As4O7 (P21/c), (001) surface by ML-r2SCAN+rVV10 -> surface energy σ 0.19 J/m2
TaBO4 (I41/amd) by ML-r2SCAN+U -> α$_{V}$/3 at room temperature 3.0 ppm/°C